Surrogate-model predictions

At the estimated DFT-HSE06 level, In on Si's site next to Zr on Si's site in β-Si3N4 in P63/m (remark: shallow levels aren't counted) shows a (-3/-2) thermodynamic transition level above the valence band edge of 5.43 eV.
At the surrogate DFT-HSE06 level, the hafnium–oxygen complex (Hf_Ga–O_N) in wurtzite gallium nitride shows a complex binding energy for EF at the CBM (positive means attraction) of -0.25 eV.